Surrogate-model predictions for known or invented materials (not calculations).

| Formula | Symmetry | Functional | Result |
|---|---|---|---|
| orthorhombic AuAl₂Y₃ | Cmmm, No. 65 | ML-DFT-r2SCAN | minimum Drude plasma frequency over polarization directions 2.95 eV |
| orthorhombic FeGdO₃(010) surface | Cmce, No. 64 | ML-DFT-r2SCAN | energy of filled surface states above the top of the valence band 0.321 eV |
| monoclinic CaMn₂Ge₂AuS₇ | P2₁/c, No. 14 | ML-r2SCAN + spin-orbit coupling | valence-band spin-splitting energy 0.00 meV |
| monoclinic ordered Ba₀.₅Ca₀.₅TaO₃ | P2, No. 3 | ML-DFT-r2SCAN | localised surface plasmon Q factor (−ε_1/ε_2) for 633 nm light 2.00 |
| orthorhombic RuMgC₄ | Pbam, No. 55 | ML-DFT-r2SCAN | E_coh per atom 6.20 eV per atom |
| tetragonal In₂Ni₉Nd | P4/mbm, No. 127 | ML-DFT-r2SCAN | elastic stiffness constant C13 108 GPa |
| orthorhombic Mg₆Ge₉Ru₃Au₄ | Cmmm, No. 65 | ML-DFT-r2SCAN | reflectance at 633 nm 52.7 % |
| tetragonal BiBa₅P₂ | I4/mcm, No. 140 | ML-r2SCAN+rVV10 | minimum Drude plasma frequency over polarization directions 0.48 eV |